Machine-learning estimates, not calculations

{"formula": "Pa-3 MgSe2(110) on P-43m Cu3TaS4(110)", "xc": "ML-estimated r2SCAN+rVV10", "work of separation [J m⁻²]": 0.8}
{"formula": "NbAs(103) [I41md]/Ba4As2O(001) [I4/mmm] junction", "xc": "ML-estimated r2SCAN+rVV10", "remark": "this method failed a lab check: work of separation", "work of separation [J m⁻²]": 0.8}
{"formula": "Fd-3m ZrW2(111) on I4/mcm Pt3Ge(101)", "xc": "ML-estimated r2SCAN+rVV10", "work of separation [J m⁻²]": 5.6}
{"formula": "TaSi2(0001) [P6422]/Fe3Al2Si3(001) [P-1] junction", "xc": "ML-estimated r2SCAN+rVV10", "remark": "this method failed a lab check: work of separation", "work of separation [J m⁻²]": 4.2}
{"formula": "Al(100) [Fm-3m]/LuS(100) [Fm-3m] junction", "xc": "ML-estimated r2SCAN+rVV10", "work of separation [J m⁻²]": 1.4}
{"formula": "R-3m Bi4Se3(0001) on Fd-3m C(111)", "xc": "ML-estimated r2SCAN+rVV10", "remark": "this method failed a lab check: work of separation", "work of separation [J m⁻²]": 1.8}
{"formula": "LuS(100) [Fm-3m]/Ba3SiO5(001) [I4/mcm] junction", "xc": "ML-estimated r2SCAN+rVV10", "remark": "this method failed a lab check: work of separation", "work of separation [J m⁻²]": 1}
{"formula": "Na(110)/tugarinovite-type MoO2(100) stack", "xc": "ML-estimated r2SCAN+rVV10", "remark": "this method has passed no lab check, and failed one on pairs that react", "work of separation [J m⁻²]": 1.4}
{"formula": "CoAl(110) on LaInO3(001) (orthorhombic perovskite structure)", "xc": "ML-estimated r2SCAN+rVV10", "remark": "this method failed a lab check: a work of adhesion's change between two substrates", "work of separation [J m⁻²]": 2.3}
{"formula": "TbHg(111) [Pm-3m]/SnO(001) [P4/nmm] junction", "xc": "ML-estimated r2SCAN+rVV10", "remark": "this method failed a lab check: work of separation", "work of separation [J m⁻²]": 1.3}
{"formula": "SmRh(100) [Pm-3m]/TiAl3(101) [I4/mmm] junction", "xc": "ML-estimated r2SCAN+rVV10", "work of separation [J m⁻²]": 4.5}
{"formula": "Al(100) [Fm-3m]/SrPd5(10-10) [P6/mmm] junction", "xc": "ML-estimated r2SCAN+rVV10", "work of separation [J m⁻²]": 4.1}
{"formula": "Lu(10-10) [P63/mmc]/VH2(111) [Fm-3m] junction", "xc": "ML-estimated r2SCAN+rVV10", "work of separation [J m⁻²]": 2.5}
{"formula": "NbGe2(10-10) [P6222]/Nb3S4(10-10) [P63/m] junction", "xc": "ML-estimated r2SCAN+rVV10", "work of separation [J m⁻²]": 2.3}
{"formula": "Pm-3m PrHg(110) on I4/mmm NbPd3(112)", "xc": "ML-estimated r2SCAN+rVV10", "work of separation [J m⁻²]": 2.8}
{"formula": "NdGa2(10-11) [P6/mmm]/TiGe2(111) [Fddd] junction", "xc": "ML-estimated r2SCAN+rVV10", "work of separation [J m⁻²]": 2}